Surrogate-model predictions

| Formula | Symmetry | System | Method | Result |
|---|---|---|---|---|
| 2H-WSe2 | P63/mmc | Hf at a W site beside C in place of one Se atom | ML-HSE06 | binding energy in the neutral charge state 0.49 eV |
| fcc Ir | - | vacancy-assisted W on Ir sites (with V_Ir) | surrogate r2SCAN | energy barrier for diffusion (excluding formation) 2.56 eV |
| cubic diamond (C) | - | extra F atom between lattice sites directly beside a single Al atom replacing C | ML-HSE06 | binding energy (positive if they attract) (Al_C(-1) + F_i(-1) → Al_C–F_i(-2)) -0.97 eV |
| crystalline InGaZnO4, with Ga and Zn ordered in rows | - | Be on In's site next to Re on In's site | estimated HSE06 | pair binding energy (Be_In(-1) + Re_In(+4) → Be_In–Re_In(+3)) 1.58 eV |